Approximate values: calculated results with some random noise added.

The table lists the approximate DFT-HSE06 metastable transition level above valence band (+3/+2) for H in an interstitial position neighboring N incorporated on the O sublattice in ferroelectric orthorhombic hafnium dioxide as 1.6 eV.
We consider La incorporated on the Al sublattice neighboring C incorporated on the O sublattice in α-aluminium oxide (R-3c) (remark: the host may rearrange around C_O–La_Al(+2)), for which the approximate DFT-HSE06 metastable transition level above valence band (+2/+1) is about 4.1 eV.
We consider H in an interstitial position neighboring Ge incorporated on the Al sublattice in alpha-aluminium oxide, for which the approximate DFT-HSE06 metastable transition level above valence band (+2/+1) is 5.4 eV.
This section concerns N incorporated on the O sublattice neighboring La incorporated on the Hf sublattice in hafnium dioxide (Pca2_1), whose metastable transition level above valence band (0/-1) in approximate PBE0 is 2.92 eV.
The table lists the approximate DFT-HSE06 metastable transition level above valence band (+5/+4) for Zr incorporated on the Hf sublattice neighboring C incorporated on the O sublattice in m-hafnium dioxide as 1.22 eV.
Going by approximate DFT-HSE06, the metastable transition level above valence band (-1/-2) for N incorporated on the O sublattice neighboring F incorporated on the O sublattice in hafnon (hafnium orthosilicate) (remark: the host may rearrange around F_O–N_O(-2)) should be 5.29 eV.
Question: For the N vacancy neighboring B incorporated on the Ga sublattice in wurtzite gallium(III) nitride, what is the metastable transition level above valence band (+2/+1) in approximate DFT-r2SCAN? Answer: 0.31 eV.
For N incorporated on the O sublattice neighboring F incorporated on the O sublattice in alpha-aluminium oxide (R-3c), we find the approximate DFT-HSE06 metastable transition level above valence band (-1/-2) to be 7.14 eV.
In approximate DFT-HSE06, the metastable transition level above valence band (0/-1) associated with Al on Si's site next to Al on Si's site in ZrSiO4 (I41/amd) is about 1.9 eV.
The short answer is that the approximate DFT-HSE06 metastable transition level above valence band (-2/-3) for Ti incorporated on the Al sublattice neighboring Ga incorporated on the Al sublattice in sapphire (aluminium oxide) is 7.68 eV.
Here the metastable transition level above valence band (+1/0) for S incorporated on the O sublattice neighboring Mg incorporated on the Ga sublattice in beta-gallia is given by approximate DFT-r2SCAN as about 1.39 eV.
Density functional theory with approximate DFT-HSE06 puts the metastable transition level above valence band (+1/0) for Ta incorporated on the Zr sublattice neighboring N incorporated on the O sublattice in m-zirconium oxide at about 1.28 eV.
According to approximate DFT-r2SCAN, the metastable transition level above valence band (+4/+3) for Ti incorporated on the In sublattice neighboring N incorporated on the O sublattice in bixbyite indium sesquioxide (Ia-3) equals about -0.80 eV.
For N incorporated on the O sublattice in hexagonal lanthanum(III) oxide (P-3m1) (remark: the host may rearrange around N_O(+7); N_O(+7) may not be converged), the metastable transition level above valence band (+7/+6) at the approximate DFT-HSE06 level of theory is 0.78 eV.
The approximate DFT-r2SCAN number for the metastable transition level above valence band (+5/+4) of N incorporated on the O sublattice neighboring F incorporated on the O sublattice in wurtzite zinc(II) oxide (remark: F_O–N_O(+5) has rearranged away from the named sites; F_O–N_O(+5) may not be converged) is -1.24 eV.
We consider Ca incorporated on the Zr sublattice neighboring Ca incorporated on the Zr sublattice in monoclinic zirconium oxide (P2_1/c), for which the approximate DFT-HSE06 metastable transition level above valence band (-3/-4) is 1.96 eV.
